Se interstitial migration in HgInPSe (space group R3m) (path: the easiest) was studied in ML-HSE06 on a learned potential's paths, where its activation energy for migration equals 0.49 eV. Migration of the Ca vacancy in Ca2O5Sc2 (space group Pnnm) (ion charge: 3, path: the easiest) was studied in ML-r2SCAN+rVV10 on a learned potential's paths, where its activation energy for migration equals 1.04 eV. Migration of the Si vacancy in GeHf8Si7 (space group P-1) (path: the easiest) was studied in ML-r2SCAN on a learned potential's paths, where its activation energy for migration equals 1.20 eV. Within ML-HSE06 on a learned potential's paths, Al migration by the vacancy mechanism in AlGe2P (space group Pmm2) (charge: 3, path: the easiest) is found to have an activation energy for migration of 1.21 eV. Migration of the Sr vacancy in O6RuSr2Tl (space group C2/m) (ion charge: 2, path: the easiest) was studied in ML-HSE06 on a learned potential's paths, where its activation energy for migration equals 1.87 eV. Within ML-HSE06 on a learned potential's paths, migration of the O vacancy in BeO3Zn2 (space group Cc) (ion charge: -2, path: the easiest) is found to have an activation energy for migration of 1.41 eV. O interstitial migration in BaO4Sm2 (space group Cmcm) (ion charge: -2, path: the easiest) was studied in ML-HSE06 on a learned potential's paths, where its activation energy for migration equals 0.56 eV. Within ML-r2SCAN on a learned potential's paths, Al interstitial migration in Al16Hf6Rh7 (space group Fm-3m) (path: the easiest) is found to have an activation energy for migration of 2.16 eV.